Estimates from a network trained on simulations for materials that may not exist.

- amorphous Bi18Se82: ML-r2SCAN+rVV10 (remark: a learned potential made the glass) formation energy 0.0 eV/atom
- P63/mmc Zr(0001) on P63/mmc InSe(0001): ML-r2SCAN+rVV10 (remark: this method failed a lab check) work of separation 2.1 J/m²
- amorphous Si55Al28Hf17 oxide: ML-r2SCAN with HSE06's shift (remark: a learned potential made the glass; this method failed a lab check) predicted Tauc gap 6.2 eV
- NbTa3N6 (#193): ML-DFT-PBEsol resistivity at 300 K 116 μΩ cm